## amorphous Hf64Sc23Si10Al3 oxynitride with 23% N
ML-r2SCAN+rVV10 results
remark: a learned potential made the glass
mean nearest-neighbour bond distance: 2.08 angstrom

## PuTa2Ru3 in P4/mmm, tetragonal
ML-r2SCAN meta-GGA results
interband ε2 at 0.75 eV: 48

## Ra3NiRu2O9 in P-3m1, trigonal
ML-r2SCAN+U results
in-plane (ab) hole effective mass: 4 m₀

## ordered HfAuPdIn0.5Al0.5 in P-4m2, tetragonal
ML-r2SCAN meta-GGA results
electrical resistivity times electron mean free path (ρ·λ) for transport along the best axis: 14 ×10⁻¹⁶ Ω m²